Predictions of a model fitted to DFT for materials that may not exist (not first-principles results).

ordered Ba0.25Sr0.75PtO3 (Cmcm), temperature: 300 by ML-r2SCAN -> mean lattice thermal conductivity with one isotope of each element at 300 K by the Boltzmann equation in r2SCAN 11.5 W/(m K)
BaDy2S4 (Pnma), at 300 K by ML-r2SCAN+rVV10 -> isotopically pure lattice thermal conductivity 3.5 W/(m K)
YSbSiO6 (P312), temperature: 300 by ML-r2SCAN -> mean lattice thermal conductivity with one isotope of each element at 300 K by the Boltzmann equation in r2SCAN 14.5 W/(m K)
CsLuZnSe3 (Cmcm) by ML-r2SCAN+rVV10 -> mean lattice thermal conductivity with one isotope of each element at 300 K by the Boltzmann equation in r2SCAN 1.75 W/(m K)
SmBS3 (Pna2_1), at 300 K by ML-r2SCAN -> isotopically pure lattice thermal conductivity 1.71 W/(m K)
Be3Al10Sb10P6 (C2/m), at 300 K by ML-r2SCAN+rVV10 -> isotopically pure lattice thermal conductivity 17.2 W/(m K)
Cd2SiS4 (I-42d) by ML-r2SCAN -> mean lattice thermal conductivity with one isotope of each element at 300 K by the Boltzmann equation in r2SCAN 3.6 W/(m K)
MnZrS3 (P2_1/m), at 300 K by ML-r2SCAN+rVV10 -> isotopically pure lattice thermal conductivity 3.5 W/(m K)
Sr2NiMo2O9 (I4/mmm), at 300 K by ML-r2SCAN+U -> isotopically pure lattice thermal conductivity 2.17 W/(m K)
Mg3CdSe4 (P-43m), at 300 K by ML-r2SCAN+rVV10 -> isotopically pure lattice thermal conductivity 9.4 W/(m K)
CoBr3 (cobalt(III) bromide) (R-3), at 300 K by ML-r2SCAN+U+rVV10 -> isotopically pure lattice thermal conductivity 4.4 W/(m K)
Mn2CdSnTe2Se2 (C2) by ML-r2SCAN+rVV10 -> mean lattice thermal conductivity with one isotope of each element at 300 K by the Boltzmann equation in r2SCAN 1.48 W/(m K)